Estimated by a model fitted to DFT

Q: What does surrogate r2SCAN+rVV10 give for Fd-3m LaPt2(110) on P63/mmc AlTi4N3(0001)?
A: The interfacial work of separation is 4.05 J/m².

Task: estimate the surrogate r2SCAN+rVV10 result for CuAu (101) bonded to brookite-type TiO2 (110) (remark: this method failed a lab check: a work of adhesion's change between two substrates).
Answer: interfacial work of separation 0.69 J/m²

Task: estimate the surrogate r2SCAN+rVV10 result for P21/c Ca3WO6(10-1) on I4/mmm BaO2(001).
Answer: interfacial work of separation 0.78 J/m²

Q: What does surrogate r2SCAN+rVV10 give for Fd-3m LaRu2(110) on Imm2 Cu2SnTe3(010)?
A: The interfacial work of separation is 1.84 J/m².

Q: What does surrogate r2SCAN+rVV10 give for the Hf5Si3 (10-10)/SrNbO3 (100) interface?
A: The interfacial work of separation is 2.84 J/m².

Q: What does surrogate r2SCAN+rVV10 give for the RbNdS2 (10-14)/Cu3VS4 (110) interface?
A: The interfacial work of separation is 0.83 J/m².

Task: estimate the surrogate r2SCAN+rVV10 result for the PrB6 (111)/V3Sb (111) interface.
Answer: interfacial work of separation 2.95 J/m²

Q: What does surrogate r2SCAN+rVV10 give for the LaTe (100)/Rb2TeCl6 (100) interface (remark: this method failed a lab check: work of separation)?
A: The interfacial work of separation is 0.37 J/m².

Task: estimate the surrogate r2SCAN+rVV10 result for Re(0001) on WSi2(110) (molybdenum disilicide structure) (remark: this method has passed no lab check, and failed one on pairs that react).
Answer: interfacial work of separation 4.78 J/m²

Q: What does surrogate r2SCAN+rVV10 give for the V3B4 (001)/cubic HfO2 (111) interface (remark: this method failed a lab check: work of separation)?
A: The interfacial work of separation is 2.3 J/m².

Q: What does surrogate r2SCAN+rVV10 give for the CuAu3 (110)/LuRh2 (100) interface?
A: The interfacial work of separation is 3.67 J/m².

Task: estimate the surrogate r2SCAN+rVV10 result for the BaGeF6 (10-10)/wurtzite CuI (10-10) interface.
Answer: interfacial work of separation 0.21 J/m²

Task: estimate the surrogate r2SCAN+rVV10 result for the Cu2GeTe3 (010)/LaInO3 (001) interface (remark: this method failed a lab check: work of separation).
Answer: interfacial work of separation 1.04 J/m²

Q: What does surrogate r2SCAN+rVV10 give for the Sb2TeSe2 (0001)/KPrO2 (0001) interface?
A: The interfacial work of separation is 0.36 J/m².

Q: What does surrogate r2SCAN+rVV10 give for the LuRh2 (100)/monoclinic BiVO4 (010) interface (remark: this method failed a lab check: work of separation)?
A: The interfacial work of separation is 2.23 J/m².

Q: What does surrogate r2SCAN+rVV10 give for the FePt (101)/NaO (10-10) interface (remark: this method failed a lab check: work of separation)?
A: The interfacial work of separation is 1.56 J/m².